Surrogate-model predictions

estimated r2SCAN+rVV10 gives Pm-3m TbZn(110) on Im-3 IrAs3(110) (remark: this method failed a lab check: work of separation) an ideal work of separation (W_sep) of 2.9 J m-2. estimated r2SCAN+rVV10 gives a Nb3S4(10-10) (P63/m)/LaOF(100) (P4/nmm) junction (remark: this method failed a lab check: work of separation) an ideal work of separation (W_sep) of 1.3 J m-2. estimated r2SCAN+rVV10 gives a CuTe(001) (Pmmn)/NiAs(10-10) (P63/mmc) junction an ideal work of separation (W_sep) of 0.4 J m-2. estimated r2SCAN+rVV10 predicts that a MgB2(10-10) (P6/mmm)/Nb3B4(001) (Immm) junction has an ideal work of separation (W_sep) of 5.1 J m-2.